ML-r²SCAN gives Ca2 Cu1 Ni2 (space group Immm, no. 71) an elastic stiffness constant C33 of 102 GPa.

ML-r²SCAN predicts that Al10 Cl1 Ge3 Sc3 (space group P6422, no. 181) has an elastic stiffness constant C33 of 137 GPa.